Estimates, from a fitted model

# ML-estimated thermal conductivity [W/m·K]; ML-estimated bulk modulus [GPa]
B1 Gd1 O5 Ti1: 3.01 153
Ce2Ir0.04Co11.96As7 (P63/m): 2.48 147
Br1 F1: 1.32 9.6
Na3AgTe2: 0.91 23.1
K1 Li5 S3: 4.95 35.3
Ni3Sb0.96Ge0.04: 25.5 169
Cr1 N2: 56 332
ZnAl<sub>4</sub>P<sub>4</sub>Se<sub>0.95</sub>Te<sub>0.05</sub>: 11.7 80
Ba1 Mo1 O1 Se2: 1.38 67
Ag1 Bi1 O2: 1.75 63
TaGaC3Cl6O7: 1.59 13.4
As1 Se4 Y1: 1.56 39.3
O4 Rb1 Sc1 Sn1: 2.97 94
Ga5 O12 Tm3: 7.0 181
Nd10In3BS21: 0.96 71
KLi3Se2 (C2/m): 3.28 28.6
F8 Na3 Nb1: 1.54 35.9
Bi1 Co1 O1 S1: 4.25 75
La1 P2 Sb2 Sr1: 1.85 50.0
Cu<sub>1.78</sub>Se<sub>0.96</sub>S<sub>0.04</sub>: 1.42 79
Fe<sub>0.08</sub>Cr<sub>0.92</sub>N: 11.2 244
Eu2 Ge1 Rb2 Se6: 0.81 25.0
RbAg2GeI5: 0.308 14.1
TaNa0.15Cu2.85Se4: 3.02 34.7
Br3 Na1 Sr1: 0.74 21.0
Na<sub>0.5</sub>K<sub>1.5</sub>S<sub>2</sub>O<sub>7</sub>: 1.14 26.2
P3 Ru4: 11.7 218
ZrZnS3: 1.84 51
Ga5 I12 Sm3: 0.483 16.9
Ca<sub>0.8032</sub>Ba<sub>0.2008</sub>Mg<sub>0.982</sub>Fe<sub>0.011</sub>Mn<sub>0.003</sub>C<sub>2</sub>O<sub>6</sub>: 4.11 95
Ca<sub>2</sub>HfMoO<sub>5.1</sub>Se<sub>0.9</sub>: 2.85 123
CuICl: 0.96 20.6